1. MgSc2Te4 in C2/m, Te vacancy: ML-hybrid DFT (HSE06) (remark: further charges may be stable) (0/-) thermodynamic transition level above the valence band edge 1.26 eV
2. Na3SbO3 in I-43m, Ni on Na's site: ML-r2SCAN with HSE06 band edges (remark: further charges may be stable) (0/-) thermodynamic transition level above the valence band edge 3.45 eV
3. monoclinic calcium gallate, N$_\text{O}$ center: ML-r2SCAN with HSE06 band edges (remark: further charges may be stable) (0/-) thermodynamic transition level above the valence band edge 2.96 eV
4. Mg1 O6 Pt1 Sr3 in R-3c, Ag$_\text{Mg}$ center: ML-r2SCAN with HSE06 band edges (remark: further charges may be stable) (0/-) thermodynamic transition level above the valence band edge 1.72 eV
5. copper strontium tin selenide in I-4, v$_\text{Sn}$ center: ML-r2SCAN+rVV10 with HSE06 band edges (remark: further charges may be stable) (0/-) thermodynamic transition level above the valence band edge 0.60 eV
6. Ag1 Ge1 P3 Si1 in Cm, Bi$_\text{Ge}$ center: ML-hybrid DFT (HSE06) (remark: further charges may be stable) (0/-) thermodynamic transition level above the valence band edge 0.00 eV
7. barium tetrafluoroborate in C2/m, F$_\text{i}$ center: ML-r2SCAN with HSE06 band edges (remark: further charges may be stable) (0/-) thermodynamic transition level above the valence band edge 3.29 eV
8. B6 O38 Te4 W3 Zn15 in I4/mmm, As$_\text{Te}$ center: ML-hybrid DFT (HSE06) (remark: further charges may be stable) (0/-) thermodynamic transition level above the valence band edge 1.21 eV